Calculated results with some random noise added

{"formula": "zinc-blende InP", "case": "Zn_In-Zn_In pair", "xc": "approximate HSE06", "stabilization energy of the pair in Zn_In(-1) + Zn_In(-1) → Zn_In–Zn_In(-2) [eV]": -0.29}
{"formula": "4H-SiC", "sg": "P63mc", "case": "Mg substituting for Si as a nearest neighbour of one Be atom in place of a host Si atom", "xc": "approximate HSE06", "remark": "Be_Si–Mg_Si(-4) may not be converged", "defect-pair binding energy for Be_Si(-2) + Mg_Si(-2) → Be_Si–Mg_Si(-4) [eV]": -1.92}
{"formula": "silicon", "case": "S substituting for Si and substitutional Al on the Si site side by side", "xc": "approximate HSE06", "binding energy associated with Al_Si(-1) + S_Si(+1) → Al_Si–S_Si(0) [eV]": 1.14}
{"formula": "alpha-Al2O3", "sg": "R-3c", "case": "complex of Hf at an Al site and substitutional Zr on the Al sublattice", "xc": "approximate HSE06", "association energy for Hf_Al(-1) + Zr_Al(-1) → Hf_Al–Zr_Al(-2) [eV]": 1.55}
{"formula": "wurtzite GaN", "case": "complex of an O_N substitution and a fluorine atom at an interstitial site", "xc": "approximate HSE06", "remark": "F_i can rearrange into a lower defect", "neutral complex dissociation energy [eV]": 3.97}
{"formula": "monoclinic HfO2", "case": "Hf vacancy beside a Nb atom occupying a Hf site", "xc": "approximate HSE06", "remark": "the host may rearrange around Nb_Hf–v_Hf(+1); Nb_Hf–v_Hf can rearrange into a lower defect; the host may rearrange around v_Hf(0)", "binding energy (positive if they attract) (Nb_Hf(+1) + v_Hf(0) → Nb_Hf–v_Hf(+1)) [eV]": 0.6}
{"formula": "bulk hexagonal BN", "case": "V_B defect with Al occupying one B site as its nearest neighbour", "xc": "approximate HSE06", "remark": "Al_B–v_B(-3) has rearranged away from the named sites; Al_B–v_B(-3) may not be converged; v_B(-3) may not be converged; v_B can rearrange into a lower defect", "binding energy for Al_B(0) + v_B(-3) → Al_B–v_B(-3) [eV]": 1.85}
{"formula": "zinc-blende ZnS", "case": "interstitial hydrogen beside a sodium atom occupying a zinc site", "xc": "approximate HSE06", "binding energy of the 0 complex [eV]": 1.06}
{"formula": "rock-salt MgO", "case": "F on O's site next to N on O's site", "xc": "approximate HSE06", "binding energy associated with F_O(+1) + N_O(+1) → F_O–N_O(+2) [eV]": -0.12}
{"formula": "bixbyite In2O3", "case": "complex of a Ga_In substitution and Zn at an In site", "xc": "approximate HSE06", "binding energy (attraction positive) for Ga_In(0) + Zn_In(0) → Ga_In–Zn_In(0) [eV]": -0.11}
{"formula": "InGaZnO4", "sg": "P2/m", "case": "complex of Si on the Ga site and a V_In vacancy, an ordered alloy", "xc": "approximate HSE06", "remark": "Si_Ga–v_In(+2) can rearrange into a lower defect; the host may rearrange around Si_Ga–v_In(+2); a lower state of Si_Ga–v_In(+2) may be missing; Si_Ga–v_In can rearrange into a lower defect; the host may rearrange around v_In(0)", "fixed-charge binding energy (q = +2) [eV]": 0.77}
{"formula": "HfZrO4", "sg": "Pc", "case": "La on Hf's site next to interstitial H, an ordered alloy", "xc": "approximate HSE06", "complex binding energy for total charge -2 [eV]": 0.75}